Estimates, from a fitted model

Each compound, then its ML-estimated compression modulus [GPa]
Zn$_{0.9}$Mn$_{0.1}$Se is 64
As$_{12}$Os$_{4}$P is 153
LuOs4P12 (Im-3) is 196
Ce$_{6}$HgSb$_{15}$ is 57
Eu$_{3}$YIrO$_{8}$ is 159
cubic OsRu$_{4}$ (Fm$\bar{3}$m, cubic) is 337
Co$_{6}$Fe$_{23}$ is 162
Y3Ge5 is 81
ZnSm$_{4}$O$_{7}$ is 146
Nb0.4Ta0.6P (I41md) is 219
KCaNi$_{2}$F$_{7}$ is 69
LaZn$_{2}$H$_{7}$ is 48.9
CF2 is 5.4
Cs$_{5}$BiCl$_{8}$ is 12.9
orthorhombic RbSiH$_{4}$N$_{3}$ (Pnma, orthorhombic) is 37.3
SrW$_{2.94}$Mo$_{0.06}$ is 134
Ti0.32V0.68 is 139
HgAsTa3 is 157
Ce$_{0.2}$Al$_{0.8}$ is 78
Ta$_{2}$Zn$_{4}$O$_{9}$ is 152
SrMg(CO$_{3}$)$_{2}$ is 83
NaCdAs$_{2}$HO$_{7}$ is 59
Ca(NaO)$_{2}$ is 72
cubic Ca$_{0.1}$Yb$_{0.9}$P (Fm$\bar{3}$m, cubic) is 93